Calculated results with some random noise added

Nb, diffusion of niobium-site tin via niobium vacancies by approximate r2SCAN → migration barrier (in all three dimensions) 0.5 eV
quartz (SiO2) [P3221], boron–aluminum complex (B_Si–Al_Si) by approximate HSE06 → transition level below conduction band (-1/-2) 3.75 eV
In2O3 [Ia-3], Mn migration by the interstitial mechanism, bixbyite, charge +2, unpaired electrons: 5 by approximate r2SCAN → migration barrier (in all three dimensions) 0.63 eV
corundum (Al2O3), zinc–magnesium complex (Zn_Al–Mg_Al) by approximate HSE06 → binding energy (positive if they attract) (Mg_Al(0) + Zn_Al(+1) → Mg_Al–Zn_Al(+1)) 0.45 eV
monoclinic ZrO2 [P21/c], germanium–aluminum complex (Ge_Zr–Al_Zr) by approximate HSE06 → binding energy (positive if they attract) (Al_Zr(0) + Ge_Zr(0) → Al_Zr–Ge_Zr(0)) 0.34 eV
MoS2 [P63/mmc], interstitial boron (B_i) diffusion, bulk 2H, q=-1 by approximate r2SCAN → migration barrier (within the (0 0 1) plane) 0.68 eV
HfZrO4 [Pc], F on O's site next to a vacancy of Zr, an ordered alloy by approximate HSE06 (remark: F_O–v_Zr can rearrange into a lower defect; v_Zr can rearrange into a lower defect) → binding energy (positive if they attract) (Fermi level at the conduction band's bottom) 1.06 eV
monoclinic HfO2 [P21/c], niobium–indium complex (Nb_Hf–In_Hf) by approximate HSE06 → binding energy (positive if they attract) (In_Hf(-1) + Nb_Hf(-1) → In_Hf–Nb_Hf(-2)) -0.81 eV
YF3 [Pnma], interstitial beryllium (Be_i) diffusion, orthorhombic, q=+2 by approximate r2SCAN → migration barrier (along [0 1 0]) 0.56 eV
beta-Ga2O3 [C2/m], Zn on Ga's site next to a vacancy of O by approximate HSE06 → binding energy (positive if they attract) (between neutral defects) 2.39 eV
LaAlO3 [R-3c], interstitial platinum (Pt_i) diffusion, rhombohedral, q=+2 by approximate HSE06 → migration barrier (in all three dimensions) 3.66 eV
AlN, vacancy–sulfur complex (V_Al–S_N) by approximate HSE06 (remark: S_N–v_Al can rearrange into a lower defect) → transition level above valence band (-1/-2) 2.11 eV